Surrogate-model predictions

At the ML-r²SCAN+rVV10 level, the NbIr3(111) [Pm-3m]/Ge(100) [Fd-3m] interface (remark: this method failed a lab check: work of separation) shows an ideal work of separation (W_sep) of 3.06 J/m2.

At the ML-r²SCAN+rVV10 level, the ZrSi(111) [Cmcm]/ThP(100) [Fm-3m] interface shows an ideal work of separation (W_sep) of 1.81 J/m2.

At the ML-r²SCAN+rVV10 level, the TaN(10-10) [P-62m]/HfB12(100) [Fm-3m] interface shows an ideal work of separation (W_sep) of 4.16 J/m2.

At the ML-r²SCAN+rVV10 level, Cmcm TaB(001) on P63/mmc Tm(0001) shows an ideal work of separation (W_sep) of 3.76 J/m2.

At the ML-r²SCAN+rVV10 level, the Ta3B2(110) [P4/mbm]/Nb3Te4(10-10) [P63/m] interface shows an ideal work of separation (W_sep) of 2.47 J/m2.

At the ML-r²SCAN+rVV10 level, the Cd(0001) [P63/mmc]/LaMg(111) [Pm-3m] interface shows an ideal work of separation (W_sep) of 1.78 J/m2.

According to ML-r²SCAN+rVV10, the Ir3Si(101) [I4/mcm]/ZrB2(11-20) [P6/mmm] interface has an ideal work of separation (W_sep) of 4.96 J/m2.

At the ML-r²SCAN+rVV10 level, the ZnO(10-10) [P63mc]/CdCl2(0001) [R-3m] interface shows an ideal work of separation (W_sep) of 0.33 J/m2.

At the ML-r²SCAN+rVV10 level, the WSi2(110) [I4/mmm]/AuSn(0001) [P63/mmc] interface shows an ideal work of separation (W_sep) of 2.77 J/m2.

According to ML-r²SCAN+rVV10, Fm-3m TbAs(100) on F-43m CdS(100) (remark: this method failed a lab check: work of separation) has an ideal work of separation (W_sep) of 1.04 J/m2.

According to ML-r²SCAN+rVV10, Pmmn Cu3Ge(100) on P21/m HfS3(001) (remark: this method failed a lab check: work of separation) has an ideal work of separation (W_sep) of 0.46 J/m2.

At the ML-r²SCAN+rVV10 level, the GaN(100) [F-43m]/BeO(11-20) [P63mc] interface shows an ideal work of separation (W_sep) of 2.76 J/m2.

According to ML-r²SCAN+rVV10, the BaSnO3(100) [Pm-3m]/ZnAs(001) [Pbca] interface has an ideal work of separation (W_sep) of 1.2 J/m2.

According to ML-r²SCAN+rVV10, the Au(100) [Fm-3m]/VTc(110) [Pm-3m] interface has an ideal work of separation (W_sep) of 3.92 J/m2.

According to ML-r²SCAN+rVV10, the ZrN(100) [Fm-3m]/MgSb2O6(100) [P42/mnm] interface (remark: this method failed a lab check: work of separation) has an ideal work of separation (W_sep) of 3 J/m2.

At the ML-r²SCAN+rVV10 level, Na(110)/rhombohedral trifluoride-structured AlF3(11−20) (remark: this method failed a lab check: a work of adhesion's change between two substrates) shows a separation work of 0.58 J/m2.